Estimated by a model fitted to DFT

| formula | space group | system | method | remark | result |
|---|---|---|---|---|---|
| aluminum nitride | - | diffusion of the Re_Al-V_Al complex, q=+1 | estimated hybrid DFT (HSE06) | - | migration barrier 3.29 eV |
| α-quartz silica | P3₂21 | migration of the antimony interstitial, q=0 | ML-predicted DFT (r2SCAN) | - | migration barrier 0.64 eV |
| rutile tin dioxide | - | pair made of calcium on the tin site and titanium on the tin site | surrogate hybrid DFT (HSE06) | shallow levels aren't counted | acceptor ionization energy (0/1−) 1.01 eV |
| ZnTe | F-43m | Ti migration by the interstitial mechanism, zinc-blende, charge 0 | ML-estimated DFT (r2SCAN) | - | migration barrier 1.2 eV |